Surrogate-model predictions

Calculations on hexagonal VB2(10-12)/cubic SiC2N4(100) with ML-estimated r²SCAN+rVV10 (remark: this method failed a lab check: work of separation) yield an interfacial work of separation of 1.56 J m⁻². With ML-estimated r²SCAN+rVV10, we obtain for I4/mcm CuAl2(101) on I4/mmm NbPd3(001) an interfacial work of separation of 3.66 J m⁻².